## a-SiO<sub>2</sub>/(Ti,U)O<sub>x</sub>/a-HfO<sub>2</sub> (Ti:U = 50:50 in the interlayer)
ML-r2SCAN results
remark: a learned potential made the glass; this method failed a lab check; the HfO2 is largely crystalline
threshold voltage shift: -0.208 V

## a-SiO<sub>2</sub>/(Ga,Tc)O<sub>x</sub>/a-HfO<sub>2</sub> (Ga:Tc = 50:50 in the interlayer)
ML-r2SCAN results
remark: a learned potential made the glass; this method failed a lab check; the HfO2 is largely crystalline
threshold voltage shift: -0.064 V

## a-SiO<sub>2</sub>/(Lu,B)O<sub>x</sub>/a-HfO<sub>2</sub> (Lu:B = 75:25 in the interlayer)
ML-r2SCAN results
remark: a learned potential made the glass; this method failed a lab check; the HfO2 is largely crystalline
threshold voltage shift: -0.204 V

## a-SiO<sub>2</sub>/(Be,Lu)O<sub>x</sub>/a-HfO<sub>2</sub> (Be:Lu = 50:50 in the interlayer)
ML-r2SCAN results
remark: a learned potential made the glass; this method failed a lab check; the HfO2 is largely crystalline
threshold voltage shift: -0.130 V

## a-SiO<sub>2</sub>/(B,Ti)O<sub>x</sub>/a-HfO<sub>2</sub> (B:Ti = 50:50 in the interlayer)
ML-r2SCAN results
remark: a learned potential made the glass; this method failed a lab check; the HfO2 is largely crystalline
threshold voltage shift: -0.112 V

## amorphous SiO2/HfO2 with an oxide layer of 50% Lu and 50% V
ML-r2SCAN results
remark: a learned potential made the glass; this method failed a lab check; the HfO2 is largely crystalline
threshold voltage shift: -0.120 V

## a-SiO<sub>2</sub>/(In,Ce)O<sub>x</sub>/a-HfO<sub>2</sub> (In:Ce = 75:25 in the interlayer)
ML-r2SCAN results
remark: a learned potential made the glass; this method failed a lab check; the HfO2 is largely crystalline
threshold voltage shift: -0.244 V

## a-SiO<sub>2</sub>/(Ce,Ta)O<sub>x</sub>/a-HfO<sub>2</sub> (Ce:Ta = 75:25 in the interlayer)
ML-r2SCAN results
remark: a learned potential made the glass; this method failed a lab check; the HfO2 is largely crystalline
threshold voltage shift: -0.473 V

## a-SiO<sub>2</sub>/(V,Ga)O<sub>x</sub>/a-HfO<sub>2</sub> (V:Ga = 75:25 in the interlayer)
ML-r2SCAN results
remark: a learned potential made the glass; this method failed a lab check; the HfO2 is largely crystalline
threshold voltage shift: -0.105 V

## a-SiO<sub>2</sub>/(Ga,Ge)O<sub>x</sub>/a-HfO<sub>2</sub> (Ga:Ge = 50:50 in the interlayer)
ML-r2SCAN results
remark: a learned potential made the glass; this method failed a lab check; the HfO2 is largely crystalline
threshold voltage shift: 0.069 V

## a-SiO<sub>2</sub>/(Pa,Tc)O<sub>x</sub>/a-HfO<sub>2</sub> (Pa:Tc = 75:25 in the interlayer)
ML-r2SCAN results
remark: a learned potential made the glass; this method failed a lab check; the HfO2 is largely crystalline
threshold voltage shift: -0.331 V

## a-SiO<sub>2</sub>/(Dy,W)O<sub>x</sub>/a-HfO<sub>2</sub> (Dy:W = 50:50 in the interlayer)
ML-r2SCAN results
remark: a learned potential made the glass; this method failed a lab check; the HfO2 is largely crystalline
threshold voltage shift: -0.214 V